Surrogate-model predictions

ML-estimated r2SCAN+rVV10 gives Ti2GaN (0001) [P63/mmc]/Sb2Te (0001) [P-3m1] a separation work of 2.2 J m-2.

ML-estimated r2SCAN+rVV10 gives K (111) [Im-3m]/LuNbO4 (22-1) [C2/c] (remark: this method failed a lab check: work of separation) a separation work of 0.7 J m-2.

ML-estimated r2SCAN+rVV10 gives Nb (111) [Im-3m]/Ti2N (110) [P42/mnm] a separation work of 4 J m-2.

ML-estimated r2SCAN+rVV10 gives Bi (0001) [R-3m]/WSe2 (0001) [P63/mmc] (remark: this method failed a lab check: work of separation) a separation work of 0.3 J m-2.

ML-estimated r2SCAN+rVV10 gives Hf3AlN (010) [Cmcm]/Sm (0001) [P63/mmc] a separation work of 2.9 J m-2.

ML-estimated r2SCAN+rVV10 gives Fe3O4 (111) [Fd-3m]/CaPtF6 (01-12) [R-3] (remark: this method failed a lab check: work of separation) a separation work of 2.9 J m-2.

ML-estimated r2SCAN+rVV10 gives Nb3Te4 (10-10) [P63/m]/YB2 (10-10) [P6/mmm] a separation work of 2.6 J m-2.

ML-estimated r2SCAN+rVV10 predicts that Nb3Pt (110) [Pm-3n]/Sn (101) [I41/amd] has a separation work of 3.4 J m-2.

ML-estimated r2SCAN+rVV10 gives P-6m2 WC(11-20) on P63/mmc ZrNi3(10-11) a separation work of 4.7 J m-2.

ML-estimated r2SCAN+rVV10 predicts that ZrSiS (001) [P4/nmm]/BaGeO3 (001) [P212121] (remark: this method failed a lab check: work of separation) has a separation work of 0.5 J m-2.

ML-estimated r2SCAN+rVV10 predicts that YNi2 (111) [Fd-3m]/CdF2 (111) [Fm-3m] (remark: this method failed a lab check: work of separation) has a separation work of 2.2 J m-2.

ML-estimated r2SCAN+rVV10 gives Ta3B2 (111) [P4/mbm]/W (110) [Im-3m] a separation work of 5.6 J m-2.